At the ML model of a learned potential level, amorphous S15Ga8Se77 shows a ρ_mass of 3.90 g/cm3.

At the ML model of a learned potential level, amorphous Si51Ta28Y21 oxynitride with 39% N shows a ρ_mass of 5.05 g/cm3.

According to an ML model of a learned potential, non-crystalline Si0.56La0.44OxNy (N/(N+O) = 0.1) has a ρ_mass of 4.40 g/cm3.

According to an ML model of a learned potential, non-crystalline As12Ge23S8Se57 has a ρ_mass of 3.90 g/cm3.

At the ML model of a learned potential level, non-crystalline Ga12S35Sb15Te38 shows a ρ_mass of 4.82 g/cm3.

At the ML model of a learned potential level, non-crystalline Si0.82Ta0.18OxNy (N/(N+O) = 0.12) shows a ρ_mass of 3.25 g/cm3.

According to an ML model of a learned potential, non-crystalline Al0.61Si0.39OxNy (N/(N+O) = 0.12) has a ρ_mass of 2.71 g/cm3.

According to an ML model of a learned potential, amorphous Sb19Si6Se75 has a ρ_mass of 4.56 g/cm3.